Estimated by a model fitted to DFT

- MgO (Fm-3m), Cl migration by the vacancy mechanism, rock-salt, on O's site, paired with a vacancy of O, charge +3: ML-predicted HSE06 migration barrier 2.23 eV
- Co (P63/mmc), N migration by the vacancy mechanism, hcp, on Co's site, paired with a vacancy of Co: estimated r2SCAN migration barrier 0.95 eV
- β-Ga₂O₃, migration of the Ta interstitial, q = +2: estimated r2SCAN migration barrier 1.22 eV
- tetragonal ZrO₂, migration of the Al interstitial, q = +3: estimated r2SCAN migration barrier 2.09 eV
- β-Si₃N₄, diffusion of the C(N)-V(N) complex, q = 0: ML-estimated HSE06 migration barrier 5.18 eV
- GaP (F-43m), Ta migration by the interstitial mechanism, zinc-blende, charge +5: surrogate r2SCAN migration barrier 2.49 eV
- wurtzite BeO, diffusion of the Ge(Be)-V(Be) complex, q = -2: ML-HSE06 migration barrier 2.25 eV
- zincblende AlAs, migration of the Pd interstitial, q = 0: surrogate r2SCAN migration barrier 0.43 eV
- bixbyite Sc₂O₃, migration of the Mn interstitial, q = +2: ML-predicted HSE06 migration barrier 1.01 eV
- zincblende ZnTe, diffusion of the W(Zn)-V(Zn) complex, q = +2: ML-estimated r2SCAN migration barrier 1.87 eV
- θ-Al₂O₃, migration of the Si interstitial, q = -2: estimated r2SCAN migration barrier 1.02 eV
- In2O3 (Ia-3), Ni migration by the interstitial mechanism, bixbyite, charge +1: estimated r2SCAN migration barrier 0.66 eV
- fluorite-type CaF₂, migration of the Br interstitial, q = -1: ML-r2SCAN migration barrier 1.34 eV
- 3C-SiC, migration of the Co interstitial, q = +2: estimated HSE06 migration barrier 2.52 eV
- ordered zincblende GaInAs₂, migration of the Fe interstitial, q = +3: surrogate r2SCAN migration barrier 0.8 eV
- Ge (Fd-3m), Co migration by the interstitial mechanism, diamond-cubic, charge 0: ML-predicted r2SCAN migration barrier 0.15 eV
- LaAlO3 (R-3c), Au migration by the interstitial mechanism, rhombohedral, charge -1: ML-r2SCAN migration barrier 1.13 eV
- diamond-cubic C, vacancy-mediated vanadium diffusion on the C sublattice, q = 0: surrogate HSE06 migration barrier 7.57 eV
- orthorhombic YF₃, migration of the Te interstitial, q = 0: surrogate HSE06 migration barrier 0.68 eV
- La2O3 (P-3m1), Se migration by the interstitial mechanism, hexagonal, charge 0: surrogate r2SCAN migration barrier 0.75 eV
- Cu2O (Pn-3m), S migration by the interstitial mechanism, cuprite, charge +2: ML-estimated r2SCAN migration barrier 0.75 eV
- SnO2 (P42/mnm), As migration by the interstitial mechanism, rutile, charge +1: surrogate HSE06 migration barrier 0.8 eV
- rhombohedral YOF, migration of the Ba interstitial, q = +2: ML-estimated HSE06 migration barrier 1.93 eV
- rocksalt TiC, diffusion of the Ga(C)-V(C) complex: ML-estimated r2SCAN migration barrier 4.74 eV
- zircon-type HfSiO₄, migration of the Ru interstitial, q = +3: ML-predicted r2SCAN migration barrier 1.38 eV
- zincblende GaAs, diffusion of the C(As)-V(As) complex, q = -2: ML-predicted r2SCAN migration barrier 2.55 eV
- anatase TiO₂, migration of the Hf interstitial, q = +2: surrogate r2SCAN migration barrier 1.6 eV
- GaN (P63mc), Nb migration by the interstitial mechanism, wurtzite, charge +5: estimated r2SCAN migration barrier 1.93 eV
- wurtzite AlN, migration of the Cr interstitial, q = +2: surrogate r2SCAN migration barrier 2.4 eV
- WS2 (P63/mmc), Sn migration by the interstitial mechanism, bulk 2H, charge +2: surrogate r2SCAN migration barrier 1.41 eV
- zincblende ZnSe, diffusion of the Te(Se)-V(Se) complex, q = +2: ML-predicted r2SCAN migration barrier 1.88 eV
- Y3Al5O12 (Ia-3d), Se migration by the vacancy mechanism, garnet, on O's site, paired with a vacancy of O, charge 0: ML-predicted HSE06 migration barrier 3.75 eV